Estimates for ideal, clean interfaces

ML-predicted r²SCAN+rVV10 gives hexagonal MoN (10-10) on a tetragonal AlGaAs2 (001) [zincblende (100)] substrate (remark: this method failed a lab check: work of separation) a work of separation of 1.35 J/m².
ML-predicted r²SCAN+rVV10 predicts that tetragonal Ga2AsP (100) [zincblende (110)] on a stannite Cu2CdSnTe4 (101) substrate has a work of separation of 0.67 J/m².
ML-predicted r²SCAN+rVV10 predicts that cubic LaH2 (111) on a monoclinic Ir4Si5 (001) substrate has a work of separation of 2.49 J/m².
ML-predicted r²SCAN+rVV10 predicts that cubic Fe (111) on a cubic NdSe (100) substrate has a work of separation of 2.17 J/m².
ML-predicted r²SCAN+rVV10 gives Pmn21 Cu2CdGeS4(010) on R-3 SbI3(0001) a work of separation of 0.25 J/m².
ML-predicted r²SCAN+rVV10 gives C49 ZrSi2 (021) on a rhombohedral Sb2Te3 (0001) substrate (remark: this method failed a lab check: work of separation) a work of separation of 0.62 J/m².
ML-predicted r²SCAN+rVV10 predicts that orthorhombic BiTi8O7 (010) on a hexagonal LiO (0001) substrate (remark: this method failed a lab check: work of separation) has a work of separation of 0.95 J/m².
ML-predicted r²SCAN+rVV10 gives tetragonal InBi (001) on a tetragonal Nb5Si3 (110) substrate a work of separation of 2.25 J/m².
ML-predicted r²SCAN+rVV10 gives orthorhombic PtGeSe (010) on a cubic Si (100) substrate a work of separation of 1.69 J/m².
ML-predicted r²SCAN+rVV10 predicts that Pmmn TaNi3(100) on I4/mmm Bi2O2Te(101) (remark: this method failed a lab check: work of separation) has a work of separation of 2.13 J/m².
ML-predicted r²SCAN+rVV10 gives the BaWO4 (101)/NiAl (110) interface (remark: this method failed a lab check: a work of adhesion's change between two substrates) a work of separation of 0.47 J/m².
ML-predicted r²SCAN+rVV10 predicts that cubic CoAl (100) on an orthorhombic Bi2GeO5 (110) substrate (remark: this method failed a lab check: work of separation) has a work of separation of 2.84 J/m².